Estimates, from a fitted model

Each compound, then its ML-estimated average atomic volume [Å³]
RbSc(WO4)2 | 18.01
K2RbZn6As5 | 23.4
DyZrBi | 25.9
Rb₃Bi₂Cl₉ | 32.0
Be2Ga2GeO7 | 10.13
BaCuSb₀.₀₆Bi₀.₉₄ | 30.4
NaSiAsH3OF9 | 12.03
KSnF6 | 15.73